Estimates from a network trained on simulations for materials that may not exist (not simulated directly).

Nb2Pd8H (C2/m) by ML-r2SCAN → interband ε_2 at 2 eV 31